According to ML-r2SCAN+U, Ce8Pt2ZrO20 (P1) has a Curie-Weiss temperature θCW of -10 K.